Learned estimates of DFT results (not calculations)

ML-r²SCAN run on glassy Y0.35Si0.31Ta0.2Al0.14O1.855 (remark: a learned potential made the glass) finished: formation energy per atom (ΔEf) = -3.27 eV/atom
ML-r²SCAN run on amorphous Al38Y32Sc30 oxide (remark: a learned potential made the glass) finished: formation energy per atom (ΔEf) = -3.46 eV/atom
ML-r2SCAN+D3 run on amorphous Ga20Sb23Se57 (remark: a learned potential made the glass) finished: formation energy per atom (ΔEf) = -0.37 eV/atom
ML-r2SCAN+D3 run on amorphous Si13Sb13Te57Se17 (remark: a learned potential made the glass) finished: formation energy per atom (ΔEf) = -0.05 eV/atom
ML-r2SCAN+D3 run on glassy S71Sb14Se15 (remark: a learned potential made the glass) finished: formation energy per atom (ΔEf) = 0.02 eV/atom
ML-r²SCAN run on glassy Si0.84La0.16O1.92 (remark: a learned potential made the glass) finished: formation energy per atom (ΔEf) = -3.04 eV/atom
ML-r2SCAN+D3 run on glassy Ga9Ge10Te81 (remark: a learned potential made the glass) finished: formation energy per atom (ΔEf) = 0.01 eV/atom
ML-r²SCAN run on glassy Si0.43Mg0.3Ta0.27OxNy (N/(N+O) = 0.4) (remark: a learned potential made the glass) finished: formation energy per atom (ΔEf) = -2.13 eV/atom
ML-r2SCAN+D3 run on glassy As58Se35Si7 (remark: a learned potential made the glass) finished: formation energy per atom (ΔEf) = -0.02 eV/atom
ML-r²SCAN run on glassy Si0.92Al0.08OxNy (N/(N+O) = 0.28) (remark: a learned potential made the glass) finished: formation energy per atom (ΔEf) = -2.30 eV/atom
ML-r²SCAN run on glassy Al0.67Y0.23Si0.07Ti0.03O1.55 (remark: a learned potential made the glass) finished: formation energy per atom (ΔEf) = -3.28 eV/atom
ML-r2SCAN+D3 run on glassy Ga10S11Sb9Se70 (remark: a learned potential made the glass) finished: formation energy per atom (ΔEf) = -0.12 eV/atom